Properties predicted by machine learning for real and hypothetical materials.

Crystal & Space group & System & Method & Remark & Result \\
\hline
CsAg5Te3 & P42/mnm & N on Te's site & ML-HSE06 & further charges may be stable & transition level above valence band (0/-1) 0.2 eV \\
Zr5Ge3/O-terminated diamond (001) Schottky junction & - & - & ML-r2SCAN & - & interface energy -4.8 J/m² \\
Co (0001)/ZrSiO4 (101) interface & - & - & ML-r2SCAN+rVV10 with HSE06 band edges & - & electron barrier 3.0 eV \\
TaAsPCl13 & Cmc21 & - & ML-r2SCAN+rVV10 & - & hole mass 8 m_e \\
Sn(100) on WO3(001) (monoclinic tungsten trioxide structure) & - & - & ML-r2SCAN+rVV10 & this method failed a lab check & work of separation 0.6 J/m² \\
MgIn2Se4 & Fddd & (010) face & ML-r2SCAN+rVV10 & - & surface energy 0.5 J/m2 \\
crystalline Zr3MoC4 on top of amorphous HfO2 & - & - & ML-r2SCAN & a learned potential made the glass; this method failed a lab check & effective work function 4.2 eV \\
YNi4B & P6/mmm & Y and Ni on each other's sites, charge: 0 & ML-r2SCAN & - & energy to exchange two nearby atoms 3.7 eV \\
LaGd3O4F4 & Amm2 & - & ML-r2SCAN+rVV10 & - & hole mass 2.6 m_e \\
C16H15NO2 & P1 & O-site Cl & ML-r2SCAN with HSE06 band edges & further charges may be stable & transition level above valence band (0/-1) 4.1 eV \\
TiNi/Si (111) Schottky junction, with Bi segregation & - & - & ML-r2SCAN with HSE06 band edges & this method failed a lab check & electron barrier 0.3 eV \\
Y5V2Mo2O18 & C2/m & - & ML-HSE06 & - & electronic permittivity 4.3 \\
Ta & P63/mmc & dilute Cu solute & ML-r2SCAN & - & heat of solution from its element 0.6 eV \\
LiSb(BO3)2 & P21/c & vacant B site, at the chemical potential limit most favorable to the defect & ML-r2SCAN with HSE06 band edges & further charges may be stable & formation energy with Fermi level in mid gap 4.5 eV \\
Ge8Sb8Te3S21 & R3 & at 300 K & ML-r2SCAN+rVV10 & - & isotopically pure lattice thermal conductivity 0.8 W/(m K) \\
Cs2Ta2W9S22 & Amm2 & Cs-site Sr & ML-r2SCAN+rVV10 with HSE06 band edges & further charges may be stable & transition level above valence band (0/-1) 1.9 eV \\